* BaSrGa4O8 (Imm2), at 300 K: ML-r²SCAN isotopically pure lattice thermal conductivity 2.25 W/(m K)
* Co2MnRu(110) slab (Fm-3m): ML-r²SCAN adsorption energy of O by r2SCAN -1.00 eV
* amorphous Zn41N24Si18Ge17 oxide: ML-r2SCAN with HSE06's shift (remark: a learned potential made the glass; this method failed a lab check) estimated Tauc gap 4.19 eV
* TcFe2B (I-4): ML-r²SCAN bulk modulus 226 GPa
* ScTi4Cu8Zn3 (Pm-3m): ML-r²SCAN bulk modulus 136 GPa
* Ba5V2O4S8 (Cmce): ML-r²SCAN shear modulus 19.1 GPa
* Sb (0001) covered by Ge2Sb2Te5 (0001), fit 2: ML-r2SCAN+rVV10 (remark: this method failed a lab check) work of separation 0.37 J/m²
* 1L α-In2Se3 (octahedral In down) contacted by IrO2 (110): ML-r2SCAN+rVV10 unrelaxed work of separation 0.96 J/m²
* KZn2(BO3)Cl2 (R32), F on the Cl site (F_Cl), under the most favorable growth conditions for the defect: ML-r2SCAN with HSE06 band edges (remark: further charges may be stable) formation energy with Fermi level in mid gap 0.57 eV
* bilayer of GeS2: ML-r2SCAN+rVV10 (remark: this method failed a lab check) work of separation 0.243 J/m²
* CaLuO(BO3) (Pnma), B migration by the interstitial mechanism, charge: 1, path: the easiest: ML-HSE06 on a learned potential's paths migration barrier 0.75 eV
* La3BiS6 (R-3): ML-HSE estimated band gap 3.05 eV
* Mg2FeNbO6 (R3), 300 K: ML-r2SCAN+U isotopically pure lattice thermal conductivity 7.7 W/(m K)
* NbPb3 (Pmmn), Nb_Pb + Pb_Nb antisite pair, charge: 0: ML-r²SCAN energy to exchange two nearby atoms 2.28 eV
* As2Te3(10-11) slab (P-3m1), from the bulk band edges: ML-r2SCAN+rVV10 ionization energy 4.97 eV
* amorphous Si6Se89Te5: ML-r2SCAN with HSE06's shift (remark: a learned potential made the glass; this method failed a lab check) estimated Tauc gap 1.37 eV